Wherever a method is named below, the value is a machine-learned estimate of what it would give, not a calculation or measurement. Some random noise has been added.

In surrogate r2SCAN, the interfacial work of separation associated with the Tl(0001)/Zr-ended Zr2SnC(0001) (211 MAX structure) interface after the addition of 8.7e14 atoms/cm² of O (remark: not checked against measurements) is about 0.5 J/m2.
As for the Ag(111)/orthorhombic perovskite-type LaGaO3(010) boundary decorated with a sheet density of 1.4e15 Mg atoms per cm² (remark: this method failed a lab check: a work of adhesion's change between two substrates), the work of adhesion (energy per area to part the interface into relaxed surfaces, leaving the impurity where the energy is lower) with surrogate r2SCAN+rVV10 comes out at 1.8 J/m².
At the surrogate r2SCAN+rVV10 level, the relaxed adhesion energy (work per area to split the interface, minimized over which surface keeps the impurity) for orthorhombic perovskite-type LaScO3(010) covered first with F at a dose of 3.8e14 cm^-2 and then with Bi(0001) (remark: this method failed a lab check: a work of adhesion's change between two substrates) is 1.1 J/m2.
Result for the Cu(111)/Sc-ended aluminium diboride-type ScB2(0001) boundary decorated with Cr at a coverage of 1/4 ML (remark: not checked against measurements), surrogate r2SCAN level, work of separation (relaxed, with the impurity staying on whichever surface gives the lower energy): 2.9 J/m².
With surrogate r2SCAN+rVV10, the impurity-modified work of separation for the Mo(110)/baddeleyite-type HfO2(111) boundary decorated with 3/4 ML of N (remark: this method failed a lab check: a work of adhesion's change between two substrates) is 0.6 J/m2.
The surrogate r2SCAN functional places the relaxed work of separation (cost per unit area of detaching the film, with the impurity on the more favourable face) for the Ru(0001)/HfO2(001) (baddeleyite structure) boundary decorated with Cl at a coverage of 0.85 ML (remark: not checked against measurements) at 0.01 J/m2.
We consider a film of Cd(0001) on ZrO2(111) (baddeleyite structure) with an amount of Ti equivalent to 3/4 ML at the interface (remark: not checked against measurements), for which the surrogate r2SCAN separation energy per unit area (after relaxation, impurity kept on the side that minimizes the energy) is about 2.0 J/m2.
Evaluating the relaxed work of separation (impurity left on the energetically preferred surface) for W(110) on tetragonal zirconia-type ZrO2(101) with a sheet density of 5.9e14 Cl atoms per cm² where the two meet (remark: this method failed a lab check: a work of adhesion's change between two substrates) with surrogate r2SCAN+rVV10 gives about 0.4 J/m2.
We report the surrogate r2SCAN impurity-modified work of separation for the Ag(111)/TiSi2(001) (C49 structure) boundary decorated with Mg at 2/3 monolayer coverage (remark: not checked against measurements) as 1.6 J/m².
Next is the Pb(111)/NaCl(001) (rock salt structure) interface with P at 0.58 monolayer coverage (remark: not checked against measurements), where surrogate r2SCAN puts the interfacial work of separation (both surfaces relaxed, impurity retained by the one that binds it more strongly) at 0.0 J/m².
The table lists the surrogate r2SCAN+rVV10 relaxed separation work (lower of the values for leaving the impurity on the film or on the substrate) for the NiAl(110)/NbN(001) (rock salt structure) stack with H at a dose of 5.2e14 cm^-2 between the layers (remark: this method has passed no lab check, and failed one on pairs that react) as about 1.40 J/m2.
For Co(0001) in contact with HfO2(001) (tetragonal zirconia structure) across an interface containing 0.54 ML of Mn (remark: this method failed a lab check: a work of adhesion's change between two substrates), we find the surrogate r2SCAN+rVV10 relaxed interfacial work of separation to be 1.6 J/m2.
Based on surrogate r2SCAN+rVV10, the relaxed separation work (lower of the values for leaving the impurity on the film or on the substrate) for the Ru(0001)/rock salt-type SrO(110) stack with P at a coverage of 1/4 ML between the layers (remark: this method failed a lab check: a work of adhesion's change between two substrates) is estimated at 1.95 J/m².
The short answer is that the surrogate r2SCAN+rVV10 work of separation (relaxed, with the impurity staying on whichever surface gives the lower energy) for the Ag(001)/tetragonal zirconia-type ZrO2(001) boundary decorated with C at 1/2 monolayer coverage (remark: this method failed a lab check: a work of adhesion's change between two substrates) is 0.7 J/m2.
The work of adhesion (energy per area to part the interface into relaxed surfaces, leaving the impurity where the energy is lower) that surrogate r2SCAN assigns to an interface holding C impurities at 1.3e15 cm⁻² between Ru(0001) and lithium niobate-type LiTaO3(10-10) (remark: not checked against measurements) is 1.0 J/m².
As for Pd(001)/wolframite-type InTaO4(-111) with H at 8.4 atoms per nm² between film and substrate (remark: this method failed a lab check: a work of adhesion's change between two substrates), the work of separation (relaxed separated slabs minus the joined interface, per unit area, with the impurity on its preferred side) with surrogate r2SCAN+rVV10 comes out at 0.9 J/m².
